Values estimated by a neural network for materials that may not exist (not calculations)

- cubic Mg$_2$Si (111) on monoclinic BaBiO$_3$ (10-1): ML-r2SCAN+rVV10 (remark: this method failed a lab check) interfacial work of separation 2.2 J/m^2
- hexagonal SrAg$_5$ (10-10) on hexagonal Nb$_4$AlC$_3$ (0001): ML-r2SCAN+rVV10 (remark: this method failed a lab check) interfacial work of separation 2.8 J/m^2
- R-3m Pt3Te4(0001) on F-43m BN(110): ML-r2SCAN+rVV10 (remark: this method failed a lab check) interfacial work of separation 0.3 J/m^2
- cubic AlSb (110) on SiO$_2$ (001) (I-42d): ML-r2SCAN+rVV10 (remark: this method failed a lab check) interfacial work of separation 1.4 J/m^2
- cubic TmIn$_3$ (100) on orthorhombic Y$_3$GaO$_6$ (110): ML-r2SCAN+rVV10 (remark: this method failed a lab check) interfacial work of separation 1.3 J/m^2
- orthorhombic NiSb$_2$ (110) on rhombohedral Te$_4$O$_9$ (0001): ML-r2SCAN+rVV10 (remark: this method failed a lab check) interfacial work of separation 0.3 J/m^2
- P-4m2 AlGaAs2(001) [zincblende (100)] on P213 OsSi(100), fit 2: ML-r2SCAN+rVV10 (remark: this method failed a lab check) interfacial work of separation 2.1 J/m^2
- cubic HoTl (110) on cubic BaSnO$_3$ (100), fit 2: ML-r2SCAN+rVV10 (remark: this method failed a lab check) interfacial work of separation 3.1 J/m^2
- cubic Li (110) on cubic Au (110): ML-r2SCAN+rVV10 (remark: this method failed a lab check) interfacial work of separation 2.7 J/m^2
- orthorhombic Ni$_2$Si (001) on tetragonal TeO$_2$ (110): ML-r2SCAN+rVV10 (remark: this method failed a lab check) interfacial work of separation 1.8 J/m^2
- cubic Pd$_3$Sn (110) on cubic LaSn$_3$ (100): ML-r2SCAN+rVV10 (remark: this method failed a lab check) interfacial work of separation 3.0 J/m^2
- orthorhombic ThSe$_2$ (001) on rhombohedral NdAlO$_3$ (10-14), fit 3: ML-r2SCAN+rVV10 (remark: this method failed a lab check) interfacial work of separation 1.3 J/m^2
- cubic HfRu (100) on hexagonal BN (0001), fit 2: ML-r2SCAN+rVV10 (remark: this method failed a lab check) interfacial work of separation 0.8 J/m^2
- hexagonal Co (10-11) on cubic Y$_2$O$_3$ (110): ML-r2SCAN+rVV10 (remark: this method failed a lab check) interfacial work of separation 1.6 J/m^2
- Pnma Co2Si(001) on Im-3m W(110): ML-r2SCAN+rVV10 (remark: this method failed a lab check) interfacial work of separation 5.2 J/m^2
- cubic CuAu$_3$ (100) on cubic TiW (100) [bcc (100)]: ML-r2SCAN+rVV10 (remark: this method failed a lab check) interfacial work of separation 4.1 J/m^2
- cubic MgTe$_2$ (100) on trigonal CaMg$_2$As$_2$ (0001), fit 3: ML-r2SCAN+rVV10 (remark: this method failed a lab check) interfacial work of separation 0.5 J/m^2
- hexagonal Be (10-10) on tetragonal SnO$_2$ (100), fit 3: ML-r2SCAN+rVV10 (remark: this method failed a lab check) interfacial work of separation 3.0 J/m^2
- cubic GaP (110) on tetragonal MgSb$_2$O$_6$ (100): ML-r2SCAN+rVV10 (remark: this method failed a lab check) interfacial work of separation 1.3 J/m^2
- cubic LiZn (100) on tetragonal AgLaOS (102): ML-r2SCAN+rVV10 (remark: this method failed a lab check) interfacial work of separation 1.3 J/m^2
- orthorhombic BaZnOS (010) on rhombohedral LaCuO$_2$ (01-12): ML-r2SCAN+rVV10 (remark: this method failed a lab check) interfacial work of separation 0.6 J/m^2
- monoclinic Ni$_3$Sn$_4$ (001) on cubic HfPdSn (100): ML-r2SCAN+rVV10 (remark: this method failed a lab check) interfacial work of separation 2.3 J/m^2
- tetragonal AgTcO$_4$ (001) on cubic Ge (111): ML-r2SCAN+rVV10 (remark: this method failed a lab check) interfacial work of separation 1.3 J/m^2
- P4/mmm TiAl(101) on Fd-3m Ge(110): ML-r2SCAN+rVV10 (remark: this method failed a lab check) interfacial work of separation 2.5 J/m^2